Values estimated by a neural network for real and hypothetical materials (not simulated directly)

cubic Mg2Ge (dimagnesium germanide) (Fm-3m, cubic), Ge_i; ML-DD-RSH-CAM (remark: further charges may be stable); transition level above valence band (+1/0) 0.44 eV
monoclinic S4SiZn2 (C2, monoclinic), S_Zn; ML-HSE (remark: further charges may be stable); transition level above valence band (+1/0) 0.75 eV